Surrogate-model predictions

Fm-3m PbS(110) on P4/nmm BaHCl(001) / ML-r²SCAN+rVV10 / work of separation per unit area 0.3 J/m2
film of PdCoO$_2$(01$\bar{1}$5) on Zr$_3$O(0001) / ML-r²SCAN+rVV10 / work of separation per unit area 4.8 J/m2
Imm2 SrSi6N8(100) on C2/c LiTa3O8(010) / ML-r²SCAN+rVV10 / work of separation per unit area 2.5 J/m2
film of Ni(110) on KInTe$_2$(100) / ML-r²SCAN+rVV10 (remark: this method failed a lab check: work of separation) / work of separation per unit area 1.7 J/m2
film of Mo$_3$Si(111) on MgAu(111) / ML-r²SCAN+rVV10 / work of separation per unit area 2.9 J/m2
film of Tb$_2$O$_2$Te(102) on TlSe(100) / ML-r²SCAN+rVV10 / work of separation per unit area 0.5 J/m2
Pnnm PtGe2(110) on Fdd2 Y3Ge5(001) / ML-r²SCAN+rVV10 / work of separation per unit area 1.7 J/m2
Ta(110) on PbO(001) (litharge structure) / ML-r²SCAN+rVV10 (remark: this method failed a lab check: a work of adhesion's change between two substrates) / interface separation energy 0.8 J/m2
film of HfC(100) on Ba$_4$Sb$_2$O(001) / ML-r²SCAN+rVV10 (remark: this method failed a lab check: work of separation) / work of separation per unit area 0.7 J/m2
film of Na$_3$AgO$_2$(110) on ZnSiAs$_2$(101) / ML-r²SCAN+rVV10 / work of separation per unit area 1.1 J/m2
P42/mmc PtS(101) on Fm-3m PbS(110) / ML-r²SCAN+rVV10 / work of separation per unit area 0.8 J/m2
film of NiSb$_2$(101) on ZnTe(110) / ML-r²SCAN+rVV10 (remark: this method failed a lab check: work of separation) / work of separation per unit area 0.6 J/m2
P-6m2 TaN(10-10) on Fm-3m SrF2(111) / ML-r²SCAN+rVV10 (remark: this method failed a lab check: work of separation) / work of separation per unit area 0.5 J/m2
I4/mmm TiAl3(101) on F-43m NbRuSb(110) / ML-r²SCAN+rVV10 (remark: this method failed a lab check: work of separation) / work of separation per unit area 2.9 J/m2
film of BiTaO$_4$(010) on SnNb$_2$O$_6$(001) / ML-r²SCAN+rVV10 / work of separation per unit area 0.6 J/m2
film of NbRh$_3$(100) on YScO$_3$(100) / ML-r²SCAN+rVV10 (remark: this method failed a lab check: work of separation) / work of separation per unit area 2.1 J/m2
W(110)/V-terminated cubic perovskite-structured SrVO$_3$(001) interface / ML-r²SCAN+rVV10 (remark: this method has passed no lab check, and failed one on pairs that react) / interface separation energy 3.1 J/m2
film of Tl(10$\bar{1}$1) on Pd(100) / ML-r²SCAN+rVV10 / work of separation per unit area 2.8 J/m2
film of CuAl$_2$(101) on Bi$_2$GeTe$_4$(0001) / ML-r²SCAN+rVV10 (remark: this method failed a lab check: work of separation) / work of separation per unit area 0.6 J/m2
Pa-3 CuS2(100) on Pm-3m YZn(100) / ML-r²SCAN+rVV10 / work of separation per unit area 5 J/m2
film of DyH$_2$(110) on Nb$_5$Ge$_3$(110) / ML-r²SCAN+rVV10 / work of separation per unit area 2.3 J/m2
F-43m ZnSe(110) on Cmc21 Ge2ON2(100) / ML-r²SCAN+rVV10 / work of separation per unit area 1.7 J/m2
film of AuSn(10$\bar{1}$0) on Pt(100) / ML-r²SCAN+rVV10 / work of separation per unit area 3 J/m2
film of ThS$_2$(011) on orthorhombic BaTiO$_3$(010) / ML-r²SCAN+rVV10 / work of separation per unit area 1.4 J/m2
film of LaBi(100) on BaSe(100) / ML-r²SCAN+rVV10 (remark: this method failed a lab check: work of separation) / work of separation per unit area 1 J/m2
film of PaAs$_2$(001) on ScSb(100) / ML-r²SCAN+rVV10 / work of separation per unit area 1.7 J/m2
film of Ni$_3$S$_2$(10$\bar{1}$1) on BeO$_2$H$_2$(001) / ML-r²SCAN+rVV10 (remark: this method failed a lab check: work of separation) / work of separation per unit area 0.4 J/m2
film of PaN(111) on LaPb$_3$(100) / ML-r²SCAN+rVV10 / work of separation per unit area 2.2 J/m2
Ni(001)/Re-terminated rhenium diboride-structured ReB$_2$(0001) interface / ML-r²SCAN+rVV10 (remark: this method has passed no lab check, and failed one on pairs that react) / interface separation energy 5.6 J/m2
Pm-3m TmMg(100) on R-3m Bi(01-12) / ML-r²SCAN+rVV10 / work of separation per unit area 2 J/m2
film of NbGa$_3$(112) on HoHg(100) / ML-r²SCAN+rVV10 / work of separation per unit area 2.9 J/m2
film of KYS$_2$(0001) on Rb$_2$PbCl$_6$(111) / ML-r²SCAN+rVV10 / work of separation per unit area 0.4 J/m2